Estimates, from a fitted model

For each compound: ML-estimated cell parameter a [Å]; ML-estimated formation enthalpy [eV per atom]
Cu3NiPd4O12 (Im-3): 7.62 -0.66
Cr0.3SAg0.7 (Fm-3m): 6.68 -0.38
LiAg2Si (Fm-3m): 6.156 -0.11
Mn2.064Al0.086Ir5B2 (P4/mbm): 9.69 -0.36
Nb0.6Ti0.4FeSb (F-43m): 5.817 -0.39
Eu0.28Y0.72VO4 (I41/amd): 7.40 -3.16
Ag3Zr (P63/mmc): 4.982 -0.11
Cu3Sb0.95Ge0.05Te4 (I-42m): 6.000 -0.11
Rb2CdFe(SnTe)6 (Fm-3m): 10.96 -0.44
LuNi3Ge (Pm-3m): 4.822 -0.57
BaTl2Pb2 (P4/nmm): 5.319 -0.38
Bi3S4 (P63/m): 7.89 -0.30
Ge15La4Pd8 (Pm-3n): 8.13 -0.67
Cr3AsGe (I4/mcm): 6.49 -0.22
KPd2O2 (I4/mmm): 4.508 -0.87
Sm2Co2Ge15 (R-3m): 7.82 -0.28
BaBi2 (P-3m1): 6.68 -0.75
SmCoSb (F-43m): 5.884 -0.78
CuPO (P213): 6.32 -0.90
Li2NiSn2C6O12 (P-31m): 8.17 -1.37
LiTa3Mg4O12 (I-42d): 6.213 -3.08
MgAlLuO4 (R-3m): 3.725 -3.54
KInC2N2 (R-3): 10.18 -0.02
NaMoSe2 (P63/mmc): 3.586 -0.86
Rb2Te2(BrCl)3 (Pm-3m): 8.11 -1.17
Tb0.75Y0.25IrGe5 (P4/mmm): 6.39 -0.50
Hg3SbS4Br (P63mc): 6.79 -0.34
SrNd2CuO5 (P4/mbm): 6.74 -2.98
LiTi(NH2)4 (P4/n): 7.85 -0.49
Pd2Si0.4Ge0.6 (I4/mmm): 6.38 -0.59
Cu3NbS3.72Se0.28 (P-43m): 5.696 -0.71
IAgF6 (R-3m): 7.04 -1.37